Wherever a method is named below, the value is a machine-learned estimate of what it would give, not a calculation or measurement. Some random noise has been added.

Estimated relaxed work of separation (impurity left on the energetically preferred surface) for molybdenum disilicide-type WSi2(101) covered first with C at a coverage of 1/3 ML and then with CuAu(101) (remark: this method has passed no lab check, and failed one on pairs that react) (surrogate r2SCAN+rVV10): about 2.4 J/m².
The relaxed work of separation (impurity left on the energetically preferred surface) that surrogate r2SCAN assigns to the Ca(001)/B-ended ZrB2(0001) (aluminium diboride structure) interface with Cl at a coverage of 1.71 ML (remark: not checked against measurements) is 2.0 J/m2.
In the surrogate r2SCAN description of an interstitial W atom sitting between the TiIr film and the Si(110) surface (remark: an idealized interface), the segregation energy per dopant atom is about -2.66 eV.
Q: What is the surrogate HSE06 binding energy (neutral pair relative to its separate neutral parts, positive if bound) for the nearest-neighbour configuration of a single Sc interstitial and vanadium at an interstitial site in SiGe, ordered as zinc blende (the real alloy is random)? A: about 1.3 eV.
Note that the surrogate HSE06 binding energy of the added interstitial for interstitial H bound to the vacancy-dopant cluster BV in Ge (remark: all defects neutral) is 3.0 eV.
The surrogate r2SCAN+rVV10 prediction for the relaxed separation energy per unit area of HfO2(111) (baddeleyite structure) coated with CuZn(110), with Cl at 1/4 monolayer coverage at the boundary (remark: this method failed a lab check: a work of adhesion's change between two substrates) is about 0.8 J/m².
For Se on a host lattice site at an interface site in the TiPt8/Si(110) stack (remark: an idealized interface), the surrogate r2SCAN segregation energy per dopant atom is -2.4 eV.
The predicted neutral-state binding energy for C occupying one O site paired with F on the O sublattice at nearest-neighbour distance in Sc2O3, using surrogate HSE06, is 3.2 eV.
As for Tl on Ge(110) with P occupying one Ge site at the interface (remark: an idealized interface), the bulk-to-interface segregation energy with surrogate r2SCAN comes out at -1.07 eV.
We consider the interface between Rh(001) and rutile-type IrO2(100) containing a sheet density of 4.7e14 H atoms per cm² (remark: not checked against measurements), for which the surrogate r2SCAN separation energy per unit area (after relaxation, impurity kept on the side that minimizes the energy) is 2.1 J/m².
The surrogate r2SCAN value of the segregation energy (dopant energy at the best interface site minus that inside the semiconductor) for one Sb atom in place of a host Si atom at the interface of SiGe(110) with an overlayer of TiAl (L10) (remark: an idealized interface) is -1.01 eV.
Using surrogate r2SCAN, we find that the work of separation for the Sr(001)/ZrC(001) (rock salt structure) interface with 1.38 ML of O (remark: not checked against measurements) is 0.1 J/m².
For a system consisting of the 1NN complex of the Cl-on-P substitution with Se at a site normally held by P in zinc-blende GaP, the surrogate HSE06 binding energy (energy released when two neutral defects form a neutral pair) is 0.2 eV.
With the surrogate r2SCAN+rVV10 functional, the interfacial work of separation for Ti(0001)/paratellurite-type TeO2(101) with 1/3 ML of O between film and substrate (remark: this method failed a lab check: a work of adhesion's change between two substrates) works out to about 5.6 J/m2.
Modelling Au(001) in contact with Ru-ended RuSi(111) (caesium chloride structure) across an interface containing O at 1/2 monolayer coverage (remark: not checked against measurements) with surrogate r2SCAN, one finds that the impurity-modified work of separation is about 0.58 J/m².
Q: What is the surrogate HSE06 binding energy (energy released when two neutral defects form a neutral pair) for one F atom in place of a host C atom adjacent to one Ta atom in an interstitial position in 4H-SiC? A: about 3.60 eV.
